compound  symmetry  theory  result
GaSc3C3  Pmma, no. 51  ML-DFT-r2SCAN  elastic modulus c12 56 GPa
CuIn2Ge2O8  Cm, no. 8  ML-r2SCAN shifted to the HSE06 gap  linear absorption coefficient (direct transitions, 589 nm) 0.0 per μm
MoNbAlO7  Fmm2, no. 42  ML-DFT-r2SCAN  elastic modulus c44 47.0 GPa
Ga2CuCaRa2F14  C2/c, no. 15  ML-DFT-r2SCAN  maximum phonon frequency 599 cm^-1